Surrogate-model predictions

4H-SiC, (P$_{Si}$–Y$_{C}$) defect complex / ML-HSE06 (remark: shallow levels aren't counted) / (+3/+2) thermodynamic transition level above the valence band edge: 0.17 eV
AlN, (Fe$_{Al}$–Sr$_{Al}$) defect complex / ML-predicted HSE06 (remark: shallow levels aren't counted) / (−1/−2) thermodynamic transition level above the valence band edge: 3.98 eV
orthorhombic HfO$_{2}$ (Pca2$_{1}$, No. 29), (As$_{O}$–Mg$_{Hf}$) defect complex / estimated HSE06 (remark: shallow levels aren't counted) / (+1/−1) thermodynamic transition level above the valence band edge: 2.8 eV
monoclinic HfZrO$_{4}$ (Pc, No. 7), (Ca$_{Zr}$–N$_{O}$) defect complex, alloy with ordered site occupancy / ML-predicted HSE06 (remark: shallow levels aren't counted) / (+2/+1) thermodynamic transition level above the valence band edge: 1.68 eV
α-Al2O3 (R-3c), Li on Al's site next to a vacancy of Al / ML-estimated HSE06 (remark: shallow levels aren't counted) / (−1/−2) thermodynamic transition level above the valence band edge: 1.84 eV